Machine-learning estimates, not calculations

Pm-3m ZrRu(100) on P63/mcm Y5Ge3(10-10) by ML-r²SCAN+rVV10 => ideal work of separation 3.7 J/m2
Fm-3m La (111)/I4/mmm Sr4As2O (001) by ML-r²SCAN+rVV10 (remark: this method failed a lab check: work of separation) => ideal work of separation 0.9 J/m2
Pnma NiSi (001)/Fm-3m YH2 (111) by ML-r²SCAN+rVV10 => ideal work of separation 2.3 J/m2
P6_3/mmc CuS (0001)/R-3m RbSmO2 (0001) by ML-r²SCAN+rVV10 (remark: this method failed a lab check: work of separation) => ideal work of separation 0.8 J/m2
Tl (0001) on a LiTaO3 (11−20) (lithium niobate type) substrate by ML-r²SCAN+rVV10 (remark: this method failed a lab check: a work of adhesion's change between two substrates) => ideal work of separation 0.5 J/m2
Fm-3m CdO (100)/Fm-3m SrSe (100) by ML-r²SCAN+rVV10 => ideal work of separation 0.7 J/m2
Im-3m Li(100) on R-3m LiPb(10-11) by ML-r²SCAN+rVV10 => ideal work of separation 1.7 J/m2
C2/c SrGa4O7 (001)/F-43m ScAuSn (110) by ML-r²SCAN+rVV10 => ideal work of separation 2 J/m2
Im-3m Mo (111)/P6_3/mmc Co (0001) by ML-r²SCAN+rVV10 => ideal work of separation 4.1 J/m2
I4/mmm Sr2ZnN2(001) on Pnnm CaCl2(110) by ML-r²SCAN+rVV10 => ideal work of separation 0.4 J/m2
C2/m TaSb2 (20-1)/R-3m Sb2Te3 (0001) by ML-r²SCAN+rVV10 (remark: this method failed a lab check: work of separation) => ideal work of separation 0.4 J/m2
Fd-3m ZrW2 (110)/F-43m AgI (110) by ML-r²SCAN+rVV10 (remark: this method failed a lab check: work of separation) => ideal work of separation 2 J/m2